Output of a DFT surrogate (not simulated directly).

Calculations on Mn3Te2Se (C2/c) with ML-r²SCAN+rVV10 yield a minimum lattice thermal conductivity of 0.555 W/(m K).
With ML-r2SCAN, we obtain for orthorhombic YTiRu (Imma) (remark: probably metallic, and in good metals electrons carry most of the heat) a minimum lattice thermal conductivity of 0.698 W/(m K).
Calculations on orthorhombic La2PtGeIn2 (Fmmm) with ML-r2SCAN (remark: probably metallic, and in good metals electrons carry most of the heat) yield a minimum lattice thermal conductivity of 0.510 W/(m K).
Calculations on NpMoO2F8 (P63/mmc) with ML-r²SCAN+rVV10 yield a minimum lattice thermal conductivity of 0.527 W/(m K).
With ML-r2SCAN, we obtain for hexagonal Au5Pb (P6/mmm) (remark: probably metallic, and in good metals electrons carry most of the heat) a minimum lattice thermal conductivity of 0.361 W/(m K).
With ML-r2SCAN, we obtain for orthorhombic CaYBi2F11 (Pmm2) a minimum lattice thermal conductivity of 0.89 W/(m K).
With ML-r2SCAN, we obtain for hexagonal Ce2OSeF2 (P63/m) a minimum lattice thermal conductivity of 0.775 W/(m K).
Calculations on monoclinic Tl2SeS2 (P21/c) with ML-r²SCAN+rVV10 yield a minimum lattice thermal conductivity of 0.277 W/(m K).